Values estimated by a neural network for real and hypothetical materials.

the Cd0.5Zn0.5Se–In0.5Al0.5As0.0625P0.9375 heterointerface, coherently strained to (001)-oriented InP was studied in ML-HSE06 + SOC, where its estimated first layer's gap equals 1.72 eV. Na2 O8 Pb1 Ti3 in R3m was studied in ML-r2SCAN shifted to the HSE06 gap, where its refractive index at 589 nm equals 2.25. In1 Na1 S8 Si4 in Cmcm was studied in ML-r²SCAN, where its r2SCAN gap without the coupling equals 2.54 eV. Cd1 F4 Zn1 in Cmc21 was studied in ML-r2SCAN shifted to the HSE06 gap, where its refractive index at 589 nm (along c) equals 1.52. Ca2 Co1 Ge2 In4 in Imm2 was studied in ML-r²SCAN, where its reflectance (dip in reflectance) equals 53.6 %. Cu8 Fe1 Zn2 in C2/m was studied in ML-r²SCAN, where its volume equals 11.8 Å³/atom. Within ML-r2SCAN+rVV10, Be1 Hg2 Se3 in Cc (temp. 300 K) is found to have an isochoric heat capacity of 1.59 MJ/(m³ K). Ho2Mn2GeB in Pmmn was studied in ML-r²SCAN, where its permittivity at 633 nm (ε1) equals 2.8.